crystal  symmetry  functional  bulk modulus B [GPa]
C15 HfCr₂  -  ML-DFT-PBEsol  207
BaAsTe₃  R3̄c  ML-DFT-r2SCAN  29.6
MnCoNiSi  F4̄3m  ML-DFT-r2SCAN  205
CuAgAuZn  I4̄m2  ML-DFT-r2SCAN  132